Estimated by a model fitted to DFT

wurtzite GaN, complex of a single Cu interstitial and the Ga interstitial at nearest-neighbour separation | ML-HSE06 | pair binding energy at total charge +4: -0.85 eV
tetragonal SrTiO3, first-neighbour pair formed by the Sb-on-Sr substitution and a single Cl interstitial | ML-predicted HSE06 | binding energy of the pair in charge state 0: 0.47 eV
C in Fd-3m, nearest-neighbour pair of the N-on-C substitution and an interstitial F atom | surrogate HSE06 | binding energy (positive if they attract) (N_C(0) + F_i(-1) → N_C–F_i(-1)): 1.06 eV
monoclinic ZrO2, nitrogen at an oxygen site next to an iron atom at an interstitial site | surrogate HSE06 | binding energy for N_O(-1) + Fe_i(+2) → N_O–Fe_i(+1): 1.23 eV
silicon, Li interstitial as a nearest neighbour of substitutional Ag on the Si site | ML-predicted HSE06 | binding energy for E_F pinned at mid-gap: 0.63 eV
monoclinic HfO2, As_O-V_O complex | ML-HSE06 | binding energy (positive if they attract) (Fermi level at the conduction band's bottom): 0.64 eV
zinc-blende CdTe, one Al atom in place of a host Cd atom next to one Ca atom in place of a host Cd atom | ML-HSE06 | reaction energy gain for Al_Cd(+1) + Ca_Cd(0) → Al_Cd–Ca_Cd(+1): 0.08 eV
zinc-blende InP, complex of the Nb_In substitutional defect and the Al_In substitutional defect at nearest-neighbour separation | surrogate HSE06 | fixed-charge binding energy for Al_In(0) + Nb_In(+1) → Al_In–Nb_In(+1): -0.02 eV
2H-MoS2 in P63/mmc, complex of K substituting for Mo and O replacing a S atom | ML-estimated HSE06 | energy gain upon K_Mo(-3) + O_S(0) → K_Mo–O_S(-3): 1.02 eV
w-AlN, C atom occupying an Al site next to a Mg atom occupying an Al site | ML-estimated HSE06 | binding energy at E_F = the conduction band's bottom: -0.96 eV
sapphire (Al2O3), substitutional Cl on the O site paired with the S-on-O substitution at nearest-neighbour distance | estimated HSE06 | binding energy when E_F lies at the valence band's top: -0.69 eV
bixbyite In2O3, Si_In substitutional defect in the first coordination shell of an extra N atom between lattice sites | ML-estimated HSE06 | binding energy of the 0 complex: 1.46 eV
HfZrO4 in Pc, Ba_Hf substitution next to Ti replacing a Zr atom, an ordered alloy | ML-HSE06 | binding energy (positive if they attract) (Ba_Hf(-2) + Ti_Zr(-2) → Ba_Hf–Ti_Zr(-4)): -0.35 eV
rhombohedral perovskite LaAlO3, complex of Hf substituting for Al and interstitial C | surrogate HSE06 | association energy for Hf_Al(+1) + C_i(+4) → Hf_Al–C_i(+5): -0.58 eV
HfSiO4 in I41/amd, extra Be atom between lattice sites with the Y_Hf substitutional defect as its nearest neighbour | estimated HSE06 | binding energy (positive if they attract) (Y_Hf(-1) + Be_i(0) → Y_Hf–Be_i(-1)): 0.2 eV
C-type Sc2O3, N_O-Cu_i complex | estimated HSE06 | binding energy (positive if they attract) (N_O(+4) + Cu_i(+2) → N_O–Cu_i(+6)): -1.74 eV
germanium, nearest-neighbor pair of an O interstitial and O in place of one Ge atom | ML-HSE06 | charge-conserving binding energy for O_Ge(+1) + O_i(0) → O_Ge–O_i(+1): 1.03 eV
β-Ga2O3, In on Ga's site next to Li on Ga's site | ML-estimated HSE06 | association energy for In_Ga(0) + Li_Ga(-2) → In_Ga–Li_Ga(-2): 0.04 eV
zinc-blende SiGe in F-43m, nearest-neighbour configuration of a single Li interstitial and As on the Ge sublattice, an ordered alloy | ML-predicted HSE06 | complex binding energy, As_Ge(+1) + Li_i(+1) + 2 e⁻ → As_Ge–Li_i(0): 0.16 eV
zinc-blende GaAs, Y occupying one Ga site as a nearest neighbour of a single Ga vacancy | ML-HSE06 | complex binding energy for total charge -2: 0.34 eV
α-quartz SiO2, nearest-neighbor pair of a lithium interstitial and tellurium on the oxygen site | ML-predicted HSE06 | pair binding energy at total charge -1: 1.71 eV
rutile SnO2, Ti on the Sn sublattice next to the Sb-on-Sn substitution | ML-predicted HSE06 | equilibrium binding energy at the conduction band's bottom: 0.08 eV
rock-salt MgO, nearest-neighbor pair of a nitrogen atom at an interstitial site and a manganese atom occupying a magnesium site | ML-estimated HSE06 | complex binding energy with E_F at mid-gap: 1.08 eV
4H-SiC, interstitial K next to interstitial N | ML-HSE06 | charge-neutral pair binding energy: 2.42 eV
hexagonal La2O3 in P-3m1, complex of Na replacing a La atom and a Ta atom occupying a La site | ML-estimated HSE06 | binding energy for Na_La(-2) + Ta_La(+2) → Na_La–Ta_La(0): 0.76 eV
bulk 2H-WS2, Nb on W's site next to Ta on W's site | ML-HSE06 | binding energy evaluated at the conduction band's bottom: -0.67 eV
β-Si3N4, C_N-C_Si pair | ML-predicted HSE06 | Fermi-level-dependent binding energy at the valence band's top: 2.27 eV
zinc-blende ZnSe, Cl_Se substitution next to lanthanum at a zinc site | estimated HSE06 | energy released by the reaction Cl_Se(+1) + La_Zn(+1) + 2 e⁻ → Cl_Se–La_Zn(0): 0.2 eV
wurtzite ZnO, substitutional Hf on the Zn site paired with an interstitial F atom at nearest-neighbour distance | estimated HSE06 | charge-conserving binding energy for Hf_Zn(+2) + F_i(-1) → Hf_Zn–F_i(+1): 1.28 eV
cuprite Cu2O, Ge at a site normally held by Cu immediately neighbouring substitutional Nb on the Cu site | ML-HSE06 | pair binding energy (Ge_Cu(0) + Nb_Cu(+1) → Ge_Cu–Nb_Cu(+1)): 0.7 eV
fluorite CeO2, Sc-on-Ce substitution in the first coordination shell of the Ce vacancy | ML-estimated HSE06 | neutral-state association energy: 0.99 eV
crystalline InGaZnO4, with Ga and Zn ordered in rows, B at an In site paired with a La atom occupying a Ga site | ML-predicted HSE06 | binding energy at E_F = the conduction band's bottom: 0.61 eV